These calculated values have been blurred a little, so none is exact.

The approximate HSE06 hybrid DFT value of the highest saddle-point energy for solute jumps for vacancy-assisted diffusion of substitutional indium on zinc sites in zinc telluride (q=-1) is 0.97 eV.
The approximate r2SCAN meta-GGA data give the highest saddle-point energy for solute jumps for Mg migration by the vacancy mechanism in Ga2O3 (C2/m, β-phase, on Ga's site, paired with a vacancy of Ga, charge -4) (remark: The guest and the vacancy have formal charges of one sign, so they may repel, and be kept together only by the definition) as 1.70 eV.
With exchange and correlation described by approximate r2SCAN meta-GGA, the highest saddle-point energy for solute jumps for W migration by the vacancy mechanism in TiO2 (P42/mnm, rutile, on Ti's site, paired with a vacancy of Ti, charge -2) is about 2.29 eV.
For vacancy-assisted diffusion of substitutional carbon on nitrogen sites in aluminum nitride (q=0), approximate r2SCAN meta-GGA gives the highest saddle-point energy for solute jumps as 5.0 eV.
Evaluating the highest saddle-point energy for solute jumps for Cl migration by the vacancy mechanism in Sc2O3 (Ia-3, bixbyite, on O's site, paired with a vacancy of O, charge +1) (remark: At the lowest form or the saddle a carrier is only weakly bound, and spreads over much of the supercell) with approximate r2SCAN meta-GGA gives about 2.48 eV.
Within the approximate r2SCAN meta-GGA approximation, the highest saddle-point energy for solute jumps for C migration by the vacancy mechanism in Si3N4 (P63/m, β-phase, on N's site, paired with a vacancy of N, charge 0) (remark: In r2SCAN a form with the empty site further from the guest, or the host further rearranged, lies up to 0.4 eV below the lowest compact form; The program warned of excitonic_instability at the lowest form or on the highest hop, so an electronic state may not be the lowest; At the highest saddle the closed shell isn't the lowest electronic state) takes the value about 5.3 eV.
The entry for vacancy-assisted diffusion of substitutional ruthenium on titanium sites in titanium nitride (remark: The lowest form has the vacancy as far from the guest as the definition allows, so they may repel, and be kept together only by the definition) records the approximate r2SCAN meta-GGA highest saddle-point energy for solute jumps as 3.25 eV.
The short answer is that the approximate r2SCAN meta-GGA highest saddle-point energy for solute jumps for Al migration by the vacancy mechanism in ZnS (F-43m, zinc-blende, on Zn's site, paired with a vacancy of Zn, charge -1) is 1.38 eV.
For the highest saddle-point energy for solute jumps for vacancy-assisted diffusion of substitutional magnesium on cadmium sites in cadmium telluride (q=-2), the approximate HSE06 hybrid DFT value is about 0.84 eV.
Going by approximate r2SCAN meta-GGA, the highest saddle-point energy for solute jumps for vacancy-assisted diffusion of substitutional gallium on silicon sites in 3C-silicon carbide (q=-2, unpaired electrons: 3) (remark: The lowest form has the vacancy as far from the guest as the definition allows, so they may repel, and be kept together only by the definition; If the spin changes on the way, to 1 unpaired electrons, the barrier in r2SCAN could be as low as 3.69 eV; If the spin changes on the way, to 1 unpaired electrons, the barrier in HSE06 could be as low as 3.60 eV) should be 3.35 eV.
What does approximate HSE06 hybrid DFT give for the highest saddle-point energy for solute jumps of vacancy-assisted diffusion of substitutional chlorine on tellurium sites in cadmium telluride (q=+3) (remark: The guest and the vacancy have formal charges of one sign, so they may repel, and be kept together only by the definition; The lowest form's or the saddle's largest moves, in the smaller cell and then in HSE06, add up to over 0.8 Å, so HSE06's value is less sure)? about 0.6 eV.
For reference, the approximate r2SCAN meta-GGA highest saddle-point energy for solute jumps for vacancy-assisted diffusion of substitutional germanium on titanium sites in rutile titanium dioxide (q=-4) is about 1.6 eV.
Turning to Pt migration by the vacancy mechanism in Co (P63/mmc, hcp, on Co's site, paired with a vacancy of Co), the approximate r2SCAN meta-GGA highest saddle-point energy for solute jumps amounts to 1.36 eV.
The entry for vacancy-assisted diffusion of substitutional zirconium on platinum sites in platinum records the approximate r2SCAN meta-GGA highest saddle-point energy for solute jumps as about 1.4 eV.
Approximate r2SCAN meta-GGA | C migration by the vacancy mechanism in Si3N4 (P63/m, β-phase, on N's site, paired with a vacancy of N, charge 0) (remark: In r2SCAN a form with the empty site further from the guest, or the host further rearranged, lies up to 0.4 eV below the lowest compact form; The program warned of excitonic_instability at the lowest form or on the highest hop, so an electronic state may not be the lowest; At the highest saddle the closed shell isn't the lowest electronic state) | highest saddle-point energy for solute jumps | about 5.06 eV
